Properties predicted by machine learning (not calculations).

Calculations on Gd2O2BrCl (P4mm) with ML-r2SCAN meta-GGA (remark: without LO-TO splitting) yield a maximum zone-center phonon frequency (no LO-TO splitting) of 496 1/cm. With ML-r2SCAN+rVV10, we obtain for MgZn$_2$In$_4$P$_4$Se$_2$S (No. 2) (remark: without LO-TO splitting) a maximum zone-center phonon frequency (no LO-TO splitting) of 372 1/cm. Calculations on Zn$_7$HgAu$_{16}$Se$_4$S$_{28}$ (No. 44) with ML-r2SCAN meta-GGA (remark: without LO-TO splitting) yield a maximum zone-center phonon frequency (no LO-TO splitting) of 388 1/cm. Calculations on Li$_2$NiTiO$_4$ (No. 10) with ML-r2SCAN+U (remark: without LO-TO splitting) yield a maximum zone-center phonon frequency (no LO-TO splitting) of 658 1/cm. Calculations on Na2SiO3 (Pmm2) with ML-HSE06 hybrid DFT (remark: without LO-TO splitting) yield a maximum zone-center phonon frequency (no LO-TO splitting) of 1045 1/cm. Calculations on Cu$_2$TiO$_4$ (No. 95) with ML-r2SCANh (remark: without LO-TO splitting) yield a maximum zone-center phonon frequency (no LO-TO splitting) of 726 1/cm. Calculations on Pb$_3$Mg$_3$WO$_6$(PO$_4$)$_2$ (No. 150) with ML-r2SCANh (remark: without LO-TO splitting) yield a maximum zone-center phonon frequency (no LO-TO splitting) of 1102 1/cm. With ML-r2SCAN meta-GGA, we obtain for Sr$_3$InAlO$_6$ (No. 167) (remark: without LO-TO splitting) a maximum zone-center phonon frequency (no LO-TO splitting) of 643 1/cm. With ML-HSE06 hybrid DFT, we obtain for magnesium tungsten oxide (No. 164) (remark: without LO-TO splitting) a maximum zone-center phonon frequency (no LO-TO splitting) of 1033 1/cm. With ML-r2SCAN meta-GGA, we obtain for TlBi$_{25}$O$_{39}$ (No. 22) (remark: without LO-TO splitting) a maximum zone-center phonon frequency (no LO-TO splitting) of 650 1/cm. With ML-r2SCAN meta-GGA, we obtain for Na$_3$SrCaPN$_4$ (No. 4) (remark: without LO-TO splitting) a maximum zone-center phonon frequency (no LO-TO splitting) of 886 1/cm. With ML-r2SCAN meta-GGA, we obtain for Na6Si2PS9 (P1) (remark: without LO-TO splitting) a maximum zone-center phonon frequency (no LO-TO splitting) of 632 1/cm. With ML-r2SCAN meta-GGA, we obtain for Y$_2$NiSnSe$_6$ (No. 62) (remark: without LO-TO splitting) a maximum zone-center phonon frequency (no LO-TO splitting) of 250 1/cm. With ML-r2SCAN meta-GGA, we obtain for BaCaK2P2 (P-3m1) (remark: without LO-TO splitting) a maximum zone-center phonon frequency (no LO-TO splitting) of 249 1/cm. Calculations on MgY$_3$ (No. 12) with ML-r2SCAN+rVV10 (remark: without LO-TO splitting) yield a maximum zone-center phonon frequency (no LO-TO splitting) of 196 1/cm. With ML-r2SCAN meta-GGA, we obtain for Nd$_2$MgGeO$_6$ (No. 148) (remark: without LO-TO splitting) a maximum zone-center phonon frequency (no LO-TO splitting) of 719 1/cm. With ML-r2SCAN meta-GGA, we obtain for Lu4GeO8 (Pnma) (remark: without LO-TO splitting) a maximum zone-center phonon frequency (no LO-TO splitting) of 793 1/cm. Calculations on CsFeO$_4$ (No. 62) with ML-r2SCAN+U (remark: without LO-TO splitting) yield a maximum zone-center phonon frequency (no LO-TO splitting) of 1008 1/cm. With ML-r2SCAN meta-GGA, we obtain for La$_2$CuGeO$_6$ (No. 64) (remark: without LO-TO splitting) a maximum zone-center phonon frequency (no LO-TO splitting) of 758 1/cm. With ML-r2SCAN+rVV10, we obtain for RbSb (No. 14) (remark: without LO-TO splitting) a maximum zone-center phonon frequency (no LO-TO splitting) of 153 1/cm. With ML-r2SCAN meta-GGA, we obtain for OsAs$_2$ (No. 58) (remark: without LO-TO splitting) a maximum zone-center phonon frequency (no LO-TO splitting) of 306 1/cm. Calculations on LuYGaSbO$_7$ (No. 15) with ML-r2SCAN meta-GGA (remark: without LO-TO splitting) yield a maximum zone-center phonon frequency (no LO-TO splitting) of 757 1/cm. Calculations on C$_{10}$H$_{13}$N$_3$O$_3$ (No. 2) with ML-HSE06 hybrid DFT (remark: without LO-TO splitting) yield a maximum zone-center phonon frequency (no LO-TO splitting) of 3279 1/cm. Calculations on BIT (No. 148) with ML-r2SCAN+U (remark: without LO-TO splitting) yield a maximum zone-center phonon frequency (no LO-TO splitting) of 767 1/cm.